Machine-learning estimates, not calculations

With ML-predicted r²SCAN+rVV10, we obtain for Tl(0001) on Ti-ended CaTiO3(010) (orthorhombic perovskite structure) (remark: this method failed a lab check: a work of adhesion's change between two substrates) a work of separation (WoS) of 0.58 J m-2.
With ML-predicted r²SCAN+rVV10, we obtain for R-3m B13C2(01-12) on Im-3m Li(110) a work of interfacial separation of 3.03 J m-2.
Calculations on Fm-3m ThGe(100) on Pnma Ru4Si3(001) with ML-predicted r²SCAN+rVV10 yield a work of interfacial separation of 2.78 J m-2.
With ML-predicted r²SCAN+rVV10, we obtain for Fm-3m Al(111) on P-3m1 Sc2C(0001) a work of interfacial separation of 2.62 J m-2.
Calculations on BaBr2(001) (Pnma) covered by LaPt2(111) (Fd-3m) with ML-predicted r²SCAN+rVV10 (remark: this method failed a lab check: work of separation) yield a work of interfacial separation of 0.81 J m-2.
With ML-predicted r²SCAN+rVV10, we obtain for TmTl(110) (Pm-3m) covered by Hf3AlN(010) (Cmcm) a work of interfacial separation of 2.92 J m-2.
With ML-predicted r²SCAN+rVV10, we obtain for Nb5N6(10-10) (P63/mcm) covered by LuS(100) (Fm-3m) a work of interfacial separation of 3.48 J m-2.
With ML-predicted r²SCAN+rVV10, we obtain for P-3m1 TiS2(0001) on Fm-3m Rb2S(111) a work of interfacial separation of 0.35 J m-2.
With ML-predicted r²SCAN+rVV10, we obtain for Tm2O2S(0001) (P-3m1) covered by SnO2(100) (P42/mnm) a work of interfacial separation of 1.39 J m-2.
Calculations on I4/mmm Ba2PbO4(112) on Pnma GeSe(100) with ML-predicted r²SCAN+rVV10 yield a work of interfacial separation of 1.01 J m-2.
With ML-predicted r²SCAN+rVV10, we obtain for Nb(100) (Im-3m) covered by TaN(11-20) (P-62m) a work of interfacial separation of 3.91 J m-2.
Calculations on Li2S(110) (Fm-3m) covered by YScO3(100) (Pnma) with ML-predicted r²SCAN+rVV10 yield a work of interfacial separation of 1.24 J m-2.
With ML-predicted r²SCAN+rVV10, we obtain for Pm-3m LaPb3(100) on R-3m KLaTe2(10-14) (remark: this method failed a lab check: work of separation) a work of interfacial separation of 0.97 J m-2.
With ML-predicted r²SCAN+rVV10, we obtain for Fm-3m ZrC(100) on I-4 Cu2ZnSnS4(001) (remark: this method failed a lab check: work of separation) a work of interfacial separation of 1.45 J m-2.
With ML-predicted r²SCAN+rVV10, we obtain for BaI2(001) (Pnma) covered by 6H SiC(0001)A a work of interfacial separation of 0.79 J m-2.
With ML-predicted r²SCAN+rVV10, we obtain for BaNb4O6(100) (P4/mmm) covered by Ti3InN(100) (Pm-3m) a work of interfacial separation of 4.74 J m-2.